| compound | space group | method | resistivity at 300 K [μΩ cm] |
|---|---|---|---|
| ordered Ta0.9Nb0.1 | Cmmm | ML-PBEsol | 16.7 |